Estimated by a model fitted to DFT

ML-predicted HSE06 run on 4H-SiC, substitutional boron on the silicon sublattice next to tellurium on the carbon site finished: equilibrium binding energy at the conduction band's bottom = 1.49 eV